Rough figures, taken from calculations and perturbed at random.

Question: For a film of cubic VN(100) on tetragonal BaTiO3(100) (remark: this method failed a lab check: work of separation), what is the work of separation in approximate r2SCAN+rVV10? Answer: 2.94 J/m².
Density functional theory with approximate r2SCAN+rVV10 puts the work of separation for Sb(0001) in contact with NbB(010) at 2.5 J/m².
Question: For a film of orthorhombic InGaN2(100) [wurtzite (11-20)] on cubic MgAl2O4(100), what is the work of separation in approximate r2SCAN+rVV10? Answer: 3.56 J/m².
The approximate r2SCAN+rVV10 number for the work of separation of Fm-3m ZrO2(110) on Pnma YAlO3(100) is about 2.56 J/m².
We consider a film of CsCl-type NdCd(110) on monoclinic Nb2Se(100), for which the approximate r2SCAN+rVV10 work of separation is about 2.3 J/m².
With exchange and correlation described by approximate r2SCAN+rVV10, the work of separation for a film of cubic SrF2(110) on cubic La2O3(110) is about 1.36 J/m².
The work of separation that approximate r2SCAN+rVV10 assigns to a film of tetragonal Cu2ZnGeSe4(101) on cubic CdSe(110) is about 0.50 J/m².
The approximate r2SCAN+rVV10 number for the work of separation of a film of hexagonal Tb(0001) on orthorhombic Zr3N4(100) (remark: this method failed a lab check: work of separation) is 2.8 J/m².
For a system consisting of Fd-3m Si(100) on P213 FeSi(100), the approximate r2SCAN+rVV10 work of separation is about 3.04 J/m².
Using approximate r2SCAN+rVV10, we find that the work of separation for RuAl(110) in contact with LaScO3(100) (remark: this method failed a lab check: a work of adhesion's change between two substrates) is 1.25 J/m².
The approximate r2SCAN+rVV10 number for the work of separation of a film of hexagonal Tc(0001) on trigonal La2O2S(0001) (remark: this method failed a lab check: work of separation) is 1.34 J/m².
For P-6c2 BaTiSi3O9(0001) on Pbam Pb3O4(110), the work of separation at the approximate r2SCAN+rVV10 level of theory is about 2.58 J/m².
